Formula; Space group; Case; Functional; Remark; Transition level below conduction band (0/-1) [eV]
CsHoCdTe3 (cesium holmium cadmium telluride); Cmcm, No. 63; Zr_Ho; ML-HSE06 hybrid DFT; "further charges may be stable; 4f levels left out"; 0.21